Surrogate-model predictions

## rutile germania, vanadium interstitial defect complexed with a Hf atom occupying a Ge lattice site
ML-HSE06 results
remark: shallow levels aren't counted
(+3/+2) level's depth below the conduction band minimum: 1.82 eV

## 3C-silicon carbide, Cl_i-O_C pair
ML-predicted HSE06 results
remark: shallow levels aren't counted
(+3/+1) level's depth below the conduction band minimum: 1.98 eV

## InGaZnO4 (IGZO) [P2/m], Y_In-Ta_Zn pair, an ordered alloy
ML-estimated HSE06 results
remark: shallow levels aren't counted
(+2/+1) level's depth below the conduction band minimum: 0.25 eV

## cubic indium(III) oxide, V_In-Be_In pair
estimated HSE06 results
remark: shallow levels aren't counted
(+1/0) level's depth below the conduction band minimum: 1.5 eV

## baddeleyite (zirconium dioxide), V_O-Mo_Zr pair
ML-predicted HSE06 results
remark: shallow levels aren't counted
(+4/+3) level's depth below the conduction band minimum: 2.93 eV

## GaN (gallium nitride), Cr_i-In_Ga pair
ML-estimated HSE06 results
remark: shallow levels aren't counted
(+1/0) level's depth below the conduction band minimum: 0.44 eV

## HfSiO4 [I41/amd], Nb on Hf's site next to a vacancy of Si
surrogate HSE06 results
remark: shallow levels aren't counted
(0/−3) level's depth below the conduction band minimum: 4.55 eV

## bromellite (beryllium oxide), Li_Be-K_Be pair
estimated HSE06 results
remark: shallow levels aren't counted
(+2/+1) level's depth below the conduction band minimum: 9.56 eV

## AlN (aluminum nitride), Sb_Al-B_Al pair
ML-estimated HSE06 results
remark: shallow levels aren't counted
(+2/0) level's depth below the conduction band minimum: 2.17 eV